compound & symmetry & system & theory & remark & transition level ε(+1/0) measured from the VBM [eV] \\
\hline
yttrium(III) fluoride & P63/m, hexagonal & zirconium dopant on an yttrium site (Zr_Y) & ML-r2SCAN with HSE06 band edges & further charges may be stable & 7.74 \\
PuSe3 & P21/m, monoclinic & chlorine dopant on a selenium site (Cl_Se) & ML-HSE & further charges may be stable & 0.58 \\
C9H6F3NOS & P21, monoclinic & vacancy on the fluorine sublattice (V_F) & ML-r2SCAN with HSE06 band edges & further charges may be stable & 0.69 \\
Ag2CdSiTe2Se2 & C2, monoclinic & nitrogen dopant on a tellurium site (N_Te) & ML-HSE & further charges may be stable & 0.01 \\
ordered TiSi4.5Sn1.5Ge3O20 & P-1, triclinic & tin self-interstitial (Sn_i) & ML-HSE & further charges may be stable & 4.06 \\
Ba3MoN4 & Pbca, orthorhombic & promethium dopant on a barium site (Pm_Ba) & ML-DD-RSH-CAM & further charges may be stable; 4f levels left out & 3.13 \\
Sc3InTe6 & Cmc21 & Te vacancy & ML-DD-RSH-CAM & further charges may be stable & 0.97 \\
ordered Ge0.25Si0.75 & P-4m2, tetragonal & aluminum dopant on a germanium site (Al_Ge) & ML-DD-RSH-CAM & further charges may be stable & 0.01 \\
Ba3HfF10 & Cmcm & K on Ba's site & ML-HSE & further charges may be stable & 0.60 \\
dysprosium indate & Pnma, orthorhombic & vacancy on the oxygen sublattice (V_O) & ML-r2SCAN with HSE06 band edges & further charges may be stable; 4f levels left out & 2.92 \\
zinc pyroarsenate & C2/c, monoclinic & hydrogen dopant on an oxygen site (H_O) & ML-r2SCAN with HSE06 band edges & further charges may be stable & 2.96 \\
HfO2 & Pca21 & Ta on Hf's site & ML-HSE & further charges may be stable & 4.66 \\
BaAg2GeSe4 & I222, orthorhombic & interstitial strontium atom (Sr_i) & ML-r2SCAN+rVV10 with HSE06 band edges & further charges may be stable & 0.52 \\
Ca3LuGaO6 & R3m, rhombohedral & interstitial hydrogen atom (H_i) & ML-r2SCAN with HSE06 band edges & further charges may be stable & 3.37 \\
In3AlAs4 & P-43m & Ga on In's site & ML-r2SCAN+rVV10 with HSE06 band edges & further charges may be stable & 0.01 \\
HgIn2Te4 & I-4 & In vacancy & ML-r2SCAN+rVV10 with HSE06 band edges & further charges may be stable & 0.38 \\
K2LiGaP2 & Cmce, orthorhombic & phosphorus self-interstitial (P_i) & ML-r2SCAN+rVV10 with HSE06 band edges & further charges may be stable & 0.69 \\
Y2(SiO3)3 & I213 & interstitial Y & ML-r2SCAN with HSE06 band edges & further charges may be stable & 6.33 \\
Mg2NF & I41/amd & Al on Mg's site & ML-HSE & further charges may be stable & 3.58 \\
Ga4SiO8 & C2/m, monoclinic & chlorine dopant on an oxygen site (Cl_O) & ML-r2SCAN with HSE06 band edges & further charges may be stable & 3.97 \\
Rb3YBi2S6 & C2/m, monoclinic & tin dopant on a rubidium site (Sn_Rb) & ML-r2SCAN with HSE06 band edges & further charges may be stable & 1.68 \\
ordered Hg0.5Cd0.25Zn0.25Se0.25S0.75 & Cm, monoclinic & sulfur on the zinc site (S_Zn) & ML-r2SCAN+rVV10 with HSE06 band edges & further charges may be stable & 0.55 \\
Rb2Ca2NpO6 & C2/m, monoclinic & carbon dopant on an oxygen site (C_O) & ML-HSE & further charges may be stable & 2.42 \\
stannite Cu2BeSnS4 & - & beryllium on the copper site (Be_Cu) & ML-HSE & further charges may be stable & 1.11 \\